These calculated values have been blurred a little, so none is exact

Al on Hf's site next to N on O's site in HfO2 (Pca21) was studied in approximate HSE06, where its charge-state transition level (−1/−2) referenced to the VBM equals 2.57 eV.

Within approximate HSE06, a pair made of an Al-on-Si substitution and a Mg-on-Si substitution in 4H-SiC is found to have an acceptor ionization energy (0/−1) of 0.27 eV.

A pair made of a F-on-N substitution and H at an interstitial site in GaN was studied in approximate HSE06, where its charge-state transition level (+3/+1) referenced to the VBM equals 1.37 eV.

Within approximate HSE06, a pair made of substitutional As and substitutional Pt in Si is found to have an acceptor ionization energy (0/−1) of 1.61 eV.

A pair made of a P-on-Si substitution and a P-on-Si substitution in sinoite (Si2N2O) was studied in approximate HSE06, where its charge-state transition level (+2/0) referenced to the VBM equals 3.14 eV.

A pair made of a Ga-on-Mg substitution and a Li-on-Mg substitution in MgO was studied in approximate HSE06, where its charge-state transition level (+1/0) referenced to the VBM equals 0.16 eV.

Within approximate HSE06, a pair made of a Li-on-Al substitution and a Sc-on-Al substitution in AlN is found to have a charge-state transition level (−1/−2) referenced to the VBM of 1.91 eV.

Al on Zr's site next to Ga on Hf's site in HfZrO4 (Pc) (an ordered alloy) was studied in approximate HSE06 (remark: the host may rearrange around Al_Zr–Ga_Hf(0)), where its charge-state transition level (0/−2) referenced to the VBM equals 1.61 eV.

A pair made of an O-on-As substitution and an As monovacancy in GaAs was studied in approximate HSE06 (remark: the host may rearrange around O_As–v_As(0); O_As–v_As(-2) can rearrange into a lower defect; the host may rearrange around O_As–v_As(-2); O_As–v_As can rearrange into a lower defect), where its charge-state transition level (0/−2) referenced to the VBM equals 0.53 eV.

Within approximate HSE06, a pair made of a C-on-B substitution and a C-on-N substitution in h-BN (P63/mmc) is found to have an acceptor ionization energy (0/−1) of 5.35 eV.

Within approximate HSE06, a pair made of a Zn-on-Al substitution and a Zr-on-Al substitution in α-Al2O3 is found to have a charge-state transition level (+2/+1) referenced to the VBM of -0.23 eV.

An indium–phosphorus divacancy in InP was studied in approximate HSE06 (remark: v_In–v_P(+2) can rearrange into a lower defect; at or just beyond a band edge in HSE06), where its charge-state transition level (+2/+1) referenced to the VBM equals 0.28 eV.

A pair made of substitutional B and substitutional N in Ge was studied in approximate HSE06, where its charge-state transition level (−1/−3) referenced to the VBM equals 0.74 eV.

Within approximate HSE06, a pair made of an O monovacancy and H at an interstitial site in bixbyite In2O3 (Ia-3) (remark: the atom fills the vacancy) is found to have a charge-state transition level (+3/+1) referenced to the VBM of 2.01 eV.

Within approximate HSE06, Ge on La's site next to N on O's site in hexagonal La2O3 (P-3m1) is found to have a charge-state transition level (+3/+2) referenced to the VBM of 1.83 eV.

F on O's site next to Li on Ga's site in beta-Ga2O3 (C2/m) was studied in approximate HSE06, where its charge-state transition level (+2/+1) referenced to the VBM equals 0.24 eV.